Surrogate-model predictions

With ML-hybrid DFT (HSE06), we obtain for Si on Sn's site next to interstitial Co in rutile SnO2 (space group P42/mnm) a binding energy (positive if they attract) (Si_Sn(0) + Co_i(+1) → Si_Sn–Co_i(+1)) of 0.54 eV. With estimated DFT (r2SCAN), we obtain for Cr migration by the interstitial mechanism in BAs (space group F-43m) (zinc-blende, charge 0) a migration barrier of 2.24 eV. Calculations on the (F(O)–Cu(i)) defect complex in α-Al2O3 with surrogate hybrid DFT (HSE06) yield a binding energy (positive if they attract) (F_O(-1) + Cu_i(-1) → F_O–Cu_i(-2)) of 1.68 eV. With ML-hybrid DFT (HSE06), we obtain for a substitutional vanadium impurity at the Si site paired with an interstitial F atom in zincblende Si0.5Ge0.5 (atomically ordered alloy) a binding energy (positive if they attract) (between neutral defects) of 0.97 eV. With ML-predicted hybrid DFT (HSE06), we obtain for the (C(O)–Na(i)) defect complex in ZnO a binding energy (positive if they attract) (C_O(-1) + Na_i(+1) → C_O–Na_i(0)) of 0.77 eV. With ML-hybrid DFT (HSE06), we obtain for N on O's site next to interstitial N in monoclinic HfO2 (space group P21/c) a binding energy (positive if they attract) (N_O(-1) + N_i(-3) → N_O–N_i(-4)) of -0.56 eV. Calculations on the (Si(Hf)–Zn(Zr)) defect complex in monoclinic ordered Hf0.5Zr0.5O2 (space group #7) (atomically ordered alloy) with ML-predicted hybrid DFT (HSE06) yield a binding energy (positive if they attract) (Fermi level at the conduction band's bottom) of -0.24 eV. With surrogate hybrid DFT (HSE06), we obtain for the (Li(Ga)–v(Ga)) defect complex in β-Ga2O3 (space group #12) a binding energy (positive if they attract) (between neutral defects) of 1.56 eV. With estimated hybrid DFT (HSE06), we obtain for Cd on Ga's site next to O on As's site in zinc-blende GaAs (space group F-43m) a binding energy (positive if they attract) (between neutral defects) of 2.06 eV. Calculations on the (C(W)–Mo(W)) defect complex in 2H-WSe2 with ML-hybrid DFT (HSE06) yield a binding energy (positive if they attract) (C_W(0) + Mo_W(0) → C_W–Mo_W(0)) of -0.02 eV. With ML-estimated hybrid DFT (HSE06), we obtain for F on N's site next to Sn on Ga's site in wurtzite GaN (space group P63mc) a binding energy (positive if they attract) (F_N(0) + Sn_Ga(+1) → F_N–Sn_Ga(+1)) of 1.11 eV. Calculations on the (Ba(Zn)–Re(In)) defect complex in monoclinic ZnGaInO4 (space group #10) (atomically ordered alloy) with ML-predicted hybrid DFT (HSE06) (remark: shallow levels aren't counted) yield a transition level below conduction band (+4/+3) of 1.85 eV.